Estimates from a network trained on simulations (not calculations)

| compound | symmetry | system | functional | remark | result |
|---|---|---|---|---|---|
| Nb2S5 | Cm | Te on S's site, in the growth that favours it most | ML-r²SCAN with HSE06 band edges | further charges may be stable | midgap formation energy 0.38 eV |
| HgCd₂S₃ | #9 | S-on-Cd antisite defect, under the most favorable growth conditions for the defect | ML-r²SCAN with HSE06 band edges | further charges may be stable | midgap formation energy 1.92 eV |
| B₇As₅Se₃ | #26 | Si-for-As substitution | an ML model of the study of a defect (r²SCAN+rVV10, against HSE06's band edges, with one trapped carrier's self-interaction removed) | further charges may be stable | defect formation energy for a midgap Fermi level, minimized over the allowed atomic chemical potentials 0.40 eV |
| Ga₈SbAs₇ | #216 | S interstitial | an ML model of the study of a defect (r²SCAN, against HSE06's band edges) | further charges may be stable | defect formation energy for a midgap Fermi level, minimized over the allowed atomic chemical potentials 2.80 eV |
| SiAs | #12 | Al-for-As substitution, under the most favorable growth conditions for the defect | ML-r²SCAN+rVV10 with HSE06 band edges | further charges may be stable | midgap formation energy 2.02 eV |
| Zn₄SeS₃ | #160 | Cl interstitial | an ML model of the study of a defect (r²SCAN, against HSE06's band edges) | further charges may be stable | defect formation energy for a midgap Fermi level, minimized over the allowed atomic chemical potentials 3.33 eV |
| Mg5SeS4 | I-4m2 | Al on Mg's site, in the growth that favours it most | ML-r²SCAN with HSE06 band edges | further charges may be stable | midgap formation energy -0.58 eV |
| SiS₂ | #122 | Ga-for-Si substitution | an ML model of the study of a defect (r²SCAN, against HSE06's band edges) | further charges may be stable | defect formation energy for a midgap Fermi level, minimized over the allowed atomic chemical potentials 0.06 eV |
| PrBiHf₂O₇ | #4 | Pr-on-Bi antisite defect, under the most favorable growth conditions for the defect | ML-r²SCAN with HSE06 band edges | further charges may be stable | midgap formation energy -0.02 eV |
| InSbO₄ | #14 | Cl-for-O substitution, under the most favorable growth conditions for the defect | ML-r²SCAN with HSE06 band edges | further charges may be stable | midgap formation energy 1.04 eV |
| Ag₂GeTe₂S | #36 | Co interstitial | an ML model of the study of a defect (r²SCAN+rVV10, against HSE06's band edges) | further charges may be stable | defect formation energy for a midgap Fermi level, minimized over the allowed atomic chemical potentials 1.69 eV |
| NaCuUTe3 | Cmcm | Na vacancy, in the growth that favours it most | ML-r²SCAN+rVV10 with HSE06 band edges | further charges may be stable | midgap formation energy 0.23 eV |